orthorhombic YGe3 (010) deposited on rhombohedral TeO3 (11-20) by ML-r2SCAN+rVV10 with HSE06 band edges (remark: this method failed a lab check) → n-type Schottky barrier -0.38 eV
Li4AlBO2N2 (Pmmn) by ML-HSE06 → high-frequency dielectric constant ε∞ 3.14
La2(SeO4)3 (P21/c) by ML-r²SCAN → shear modulus 21.1 GPa
cubic Ir (110) deposited on rhombohedral MgPSe3 (0001) by ML-r2SCAN+rVV10 with HSE06 band edges (remark: this method failed a lab check) → n-type Schottky barrier 1.71 eV
CuNbS3 (Pnma), N on S's site by ML-r2SCAN with HSE06 band edges (remark: further charges may be stable) → acceptor ionization energy (0/-) 0.08 eV
amorphous Si36B27Ca25Al12 oxide by ML-r2SCAN with HSE06's shift (remark: a learned potential made the glass; this method failed a lab check) → estimated Tauc bandgap Eg 6.80 eV
NaTl3Cr2O8 (P-3m1) by ML-r²SCAN → mh 1.57 m_e
Pd5Pt2 (No. 12), (1 0 1)-oriented surface by ML-r2SCAN+rVV10 → E_vac − EF 5.34 eV
Pm-3m SrTl(100) on Cmcm MgTi2O5(001) by ML-r2SCAN+rVV10 (remark: this method failed a lab check) → W_sep 1.54 J/m^2
Si1−xGex (x = 0.53125)/Si1−xGex (x = 0.96875) heterojunction on a (001) Si0.25Ge0.75 substrate by ML-HSE06 + SOC (remark: this method failed a lab check) → valence band offset Ev(Si0.46875Ge0.53125) − Ev(Si0.03125Ge0.96875) -0.36 eV
AlP (110) covered by VH2 by ML-r2SCAN with HSE06 band edges (remark: this method failed a lab check) → n-type Schottky barrier 0.56 eV
Y3O (P6322) by ML-r²SCAN → electron-phonon resistivity at 300 K 142 micro-ohm cm
monolayer ZrS2 on Mg(10-10) by ML-r2SCAN+rVV10 → unrelaxed work of adhesion 1.13 J/m^2
amorphous B75Co25 oxide by ML-r2SCAN with HSE06's shift (remark: a learned potential made the glass; this method failed a lab check) → estimated Tauc bandgap Eg 4.67 eV
CrHf2O6 (No. 2), (0 0 1)-oriented surface by ML-r2SCAN+U+rVV10 → surface energy σ 1.23 J/m^2
Mo host with V solute at T = 800 K by ML-r²SCAN → free energy change per solute atom on segregation from the bulk to grain boundaries -0.01 eV